# Output of a DFT surrogate for materials that may not exist (not simulated directly)

RbVO(P2O7) (P2_1/c) by ML-r2SCAN => average electron effective mass 8.5 mₑ
GdTeI (Pmmn) by ML-r2SCAN+rVV10 => average electron effective mass 2.49 mₑ